Estimated by a model fitted to DFT

Cu(111) (Fm3̄m) on top of TiGe₂(010) (Fddd) / surrogate r²SCAN+rVV10 / interface separation energy 2.56 J/m2
Sr₃Ti₂O₇(001) (I4/mmm) on top of GaP(110) (F4̄3m) / surrogate r²SCAN+rVV10 / interface separation energy 0.65 J/m2